Machine-learning estimates, not calculations

Calculations on R$\bar{3}$m KTbS$_2$(10$\bar{1}$1) covered by Pna2$_1$ ZnCl$_2$(110) with ML-predicted r²SCAN+rVV10 yield a work of separation of 0.59 J/m^2. With ML-predicted r²SCAN+rVV10, we obtain for P$\bar{4}$m2 Ga$_2$AsP(100) [zincblende (110)] covered by Im$\bar{3}$m Ta(100) (remark: this method failed a lab check: work of separation) a work of separation of 3.44 J/m^2. With ML-predicted r²SCAN+rVV10, we obtain for P$\bar{3}$1c Ti$_6$O(10$\bar{1}$0) covered by Pm$\bar{3}$m HoRh(110) a work of separation of 3.39 J/m^2. Calculations on P6$_3$/mmc AlTi$_4$N$_3$(0001) covered by Fm$\bar{3}$m Ca(100) with ML-predicted r²SCAN+rVV10 yield a work of separation of 2.15 J/m^2. Calculations on F$\bar{4}$3m GaN(110) covered by I4/mcm TiSb$_2$(101) with ML-predicted r²SCAN+rVV10 (remark: this method failed a lab check: work of separation) yield a work of separation of 2.26 J/m^2. Calculations on P$\bar{4}$3m Cu$_3$NbSe$_4$(100) covered by Pnma Ir$_2$Si(001) with ML-predicted r²SCAN+rVV10 (remark: this method failed a lab check: work of separation) yield a work of separation of 1.18 J/m^2. Calculations on Ce(111)/Zr-terminated SrZrO$_3$(101) with ML-predicted r²SCAN+rVV10 (remark: this method failed a lab check: a work of adhesion's change between two substrates) yield a work of separation of 1.75 J/m^2. Calculations on Pnma BiCuS2(001) on Fm-3m KH(100) with ML-predicted r²SCAN+rVV10 yield a work of separation of 0.64 J/m^2.